Within ML-DFT-r2SCAN, amorphous SiO2–Sc2O3 (80.2 mol% SiO2, 19.8 mol% Sc2O3) (remark: a learned potential made the glass) is found to have a formation energy per atom of -3.1 eV atom⁻¹.

IrPt6CuSi4(1 1 1) (P-43m) was studied in an ML model of the study of adsorption in HSE06 (starting from r²SCAN's structures), where its adsorption energy E_ads of O at the HSE06 level equals 0.3 eV.

dicopper antimonide/β-Ga2O3 (100) was studied in ML-r²SCAN with HSE06 band edges (remark: this method failed a lab check), where its Schottky barrier to the conduction band equals 0.8 eV.

the interface of lead metastannate with AgTa0.5Sb0.5O3, pseudomorphic on SrSnO3(001) was studied in an ML model of a dielectric-dependent hybrid + SOC (remark: this method failed a lab check), where its valence band discontinuity ΔE_v (positive if higher in the first layer) equals 0.3 eV.

Ca3GeTa2NbO11 (C2/c) was studied in ML-r²SCAN+U, where its ΔH_f equals -3.0 eV atom⁻¹.

The (001) surface of Sr2LaGdIn2Se4S4 (P21/m) (from the bulk band edges) was studied in ML-DFT-HSE06, where its ionization potential equals 6.0 eV.

Within ML-r²SCAN+rVV10 with HSE06 band edges, the monolayer titanium trisulfide/zirconium silicon selenide interface (remark: this method failed a lab check) is found to have a Schottky barrier to the conduction band of 0.4 eV.

Within ML-DFT-r2SCAN, Sr2MnInS5 (Cmc2_1) is found to have an intrinsic resistivity at 300 K of 136 μΩ-cm.

NbPd3/gallium nitride (000-1) was studied in ML-r²SCAN with HSE06 band edges (remark: this method failed a lab check), where its Schottky barrier to the conduction band equals 1.1 eV.

Within ML-r²SCAN+rVV10 with HSE06 band edges, indium tantalate (−111) (wolframite type) with a cerium (001) overlayer is found to have a Schottky barrier to the conduction band of 1.1 eV.

Within ML-DFT-HSE06, amorphous Ge4As25Te54Se9S8 (at.%) (remark: a learned potential made the glass) is found to have a predicted electronic band gap ignoring tail states of 1.5 eV.

Gd2CrO6 (C2/c) was studied in ML-r²SCAN+U, where its K_0 equals 115 GPa.

Within ML-r²SCAN+rVV10 with HSE06 band edges, yttrium fluoride (010) (β-YF3 type) with an antimony (0001) overlayer is found to have a Schottky barrier to the conduction band of 4.0 eV.

Within ML-DFT-r2SCAN, NbCuAg2 (Amm2) is found to have a plasma energy ħω_p of 4.3 eV.

Ti7C6 (R-3) was studied in ML-DFT-HSE06, where its predicted bandgap equals 0.0 eV.

Within ML-HSE06 + SOC, the interface of Si0.25Ge0.75 with Si0.53125Ge0.46875, pseudomorphic on Ge(001) (remark: this method failed a lab check) is found to have a conduction band discontinuity ΔE_c (positive if higher in the second layer) of -0.3 eV.

Bi6TeO12 (C2/m) was studied in ML-DFT-r2SCAN, where its conduction-band effective mass equals 0.9 mₑ.

Within ML-HSE06 + SOC, the interface of AlAs0.25P0.75 with Al0.1875Ga0.8125As, pseudomorphic on GaAs(001) (remark: this method failed a lab check) is found to have a valence band discontinuity ΔE_v (positive if higher in the first layer) of -0.7 eV.

Within ML-r²SCAN+rVV10, β-Ta2N (0001)/tetragonal tin (110) (remark: this method failed a lab check) is found to have an interfacial work of separation of 3.2 J/m².

Within ML-DFT-PBEsol, YZr7Ti12S8(10-10) (R3m) is found to have a surface energy σ of 1.7 J/m².

Within ML-r²SCAN+rVV10, Sn6Ge4Se15S5 (Imma) is found to have a ΔH_f of -0.4 eV atom⁻¹.

Pt3Ru in contact with a-HfO2 was studied in ML-DFT-r2SCAN (remark: a learned potential made the glass; this method failed a lab check), where its Φ_m,eff equals 5.0 eV.

cubic carbon (110) on top of 4H silicon carbide (11-20) was studied in ML-r²SCAN+rVV10 with HSE06 band edges, where its valence band discontinuity ΔE_v (positive if higher in the film) equals 0.8 eV.

Within ML-DFT-r2SCAN, dilute-limit Se incorporation in La (P6_3/mmc) is found to have a solution energy relative to the elemental solute of -2.6 eV.